# ML estimates for materials that may not exist (not first-principles results)

Calculations on the ilmenite-type MgTiO3 (10−14)/Ir (111) interface with ML-r2SCAN+rVV10 with HSE06 band edges yield a Schottky barrier Φn of 1.6 eV.

With ML-r2SCAN+rVV10 with HSE06 band edges, we obtain for the zircon-type YVO4 (100)/Cd (0001) interface a Schottky barrier Φn of 0.3 eV.